Surrogate-model predictions

* TiB(101) covered by NdMg₂(111): surrogate r2SCAN+rVV10 work of separation 3.09 J/m²
* Cmcm YGe3(021) on F-43m GaAs(110): surrogate r2SCAN+rVV10 (remark: this method failed a lab check: work of separation) work of separation 1.15 J/m²
* Pt(100) covered by Li(100): surrogate r2SCAN+rVV10 work of separation 4.03 J/m²
* film of Ru(0001) on tetragonal zirconia-type HfO₂(101): surrogate r2SCAN+rVV10 (remark: this method failed a lab check: a work of adhesion's change between two substrates) work of separation 1.68 J/m²
* Im-3m Nb(110) on Pmc21 InGaN2(110) [wurtzite (10-10)]: surrogate r2SCAN+rVV10 (remark: this method failed a lab check: work of separation) work of separation 3.06 J/m²
* TaN(101̄0) [P6̄m2] covered by Hf₂Ge(101): surrogate r2SCAN+rVV10 work of separation 2.34 J/m²
* P-3m1 SiTe2(01-11) on Fm-3m Cu(100): surrogate r2SCAN+rVV10 work of separation 1.75 J/m²
* cubic CuI(110) covered by SmRh(110): surrogate r2SCAN+rVV10 (remark: this method failed a lab check: work of separation) work of separation 1.4 J/m²
* film of Ba(110) on quartz-type SiO₂(0001): surrogate r2SCAN+rVV10 (remark: this method failed a lab check: a work of adhesion's change between two substrates) work of separation 0.4 J/m²
* P-4m2 InGaSb2(100) [zincblende (110)] on Pnma Bi2S3(100): surrogate r2SCAN+rVV10 work of separation 0.33 J/m²
* ThNiSn(100) covered by Na₂PtO₂(001): surrogate r2SCAN+rVV10 work of separation 1.35 J/m²
* VTc(110) covered by ScGe(001): surrogate r2SCAN+rVV10 work of separation 3.39 J/m²
* NiAl(110) on ScN(001) (rock salt structure): surrogate r2SCAN+rVV10 (remark: this method failed its lab check) work of separation 1.23 J/m²